Neural-network predictions for known or invented materials.

- Te solute in hcp Co at 700 K: ML-r2SCAN GB segregation free energy -0.8 eV
- KBe4SbO7 (P63mc): ML-r2SCAN electron effective mass m* 0.5 mₑ